A fitted model's guesses for possibly hypothetical materials (not calculations).

Calculations on amorphous Si51Sr41Y8 oxynitride with 40% N with ML-HSE06 (remark: a learned potential made the glass) yield an estimated E<sub>g</sub> including tail states of 3.7 eV.
With ML-r2SCAN, we obtain for Mg<sub>4</sub>VCd<sub>2</sub>P<sub>2</sub>N<sub>9</sub> in R-3m an average linear thermal expansivity at room temperature of 8 ppm/°C.
Calculations on Sb<sub>24</sub>Se<sub>49</sub>Te<sub>27</sub> glass with ML-r²SCAN with HSE06's shift (remark: a learned potential made the glass; this method failed a lab check) yield an estimated Tauc optical gap of 0.9 eV.
With ML-r²SCAN with HSE06 band edges, we obtain for F on O's site in Li8Ta2O9 in P-1 (remark: further charges may be stable) a (+/0) donor level above the valence band of 4.7 eV.
Calculations on Hf<sub>0.78</sub>Ti<sub>0.22</sub>O<sub>2</sub> glass with ML-r2SCAN (remark: a learned potential made the glass) yield a dielectric constant κ (static) of 21.
Calculations on the Sr impurity in Cu at T = 400 K with ML-r2SCAN yield a grain boundary segregation free energy of -2.0 eV.
Calculations on SrSnGeSbP in R3m with ML-HSE06 yield an estimated E<sub>g</sub> of 0.2 eV.
Calculations on the (100) surface of Ca<sub>4</sub>Mg<sub>4</sub>Si<sub>3</sub> in C2/c with ML-RPBE yield an E<sub>ad</sub> of S using RPBE of -2.7 eV.